# Surrogate-model predictions for materials that may not exist

Calculations on Y₆CrSn₂S₁₄ in P1 with ML-r2SCAN shifted to the HSE06 gap yield a photovoltaic efficiency limit of a 0.5 μm film from direct optical transitions of 20.6 %.
Calculations on MnSnCl₆ in P3̄1m with ML-r2SCAN+U+rVV10 shifted to the HSE06 gap yield a photovoltaic efficiency limit of a 0.5 μm film from direct optical transitions of 0.9 %.